ML-HSE06 on a learned potential's paths gives V(Ga) migration in Ga8As7P (F-43m, #216) (ion charge: 3, path: the easiest) a migration barrier of 2.13 eV.
ML-r²SCAN on a learned potential's paths gives Ca migration by the vacancy mechanism in Ca2Ti7O16 (R-3) (charge: 2, path: the easiest) a migration barrier of 1.22 eV.
ML-r²SCAN on a learned potential's paths predicts that Ru(i) diffusion in FeRu (Pm-3m, #221) (path: the easiest) has a migration barrier of 0.39 eV.
ML-r²SCAN on a learned potential's paths predicts that V(Zr) migration in Zr2Pd (I4/mmm, #139) (path: the easiest) has a migration barrier of 0.63 eV.
ML-r²SCAN on a learned potential's paths gives V(O) migration in TaON (P2_1/c, #14) (ion charge: -2, path: the easiest) a migration barrier of 1.10 eV.
ML-HSE06 on a learned potential's paths predicts that V(Te) migration in YSiTe3 (P-31m, #162) (ion charge: -2, path: the easiest) has a migration barrier of 1.50 eV.
ML-HSE06 on a learned potential's paths gives V(O) migration in Mg4HfTi3O12 (I4mm, #107) (ion charge: -2, path: the easiest) a migration barrier of 0.80 eV.
ML-r²SCAN on a learned potential's paths predicts that O migration by the vacancy mechanism in PbZrO4 (P-4m2) (charge: -2, path: the easiest) has a migration barrier of 0.61 eV.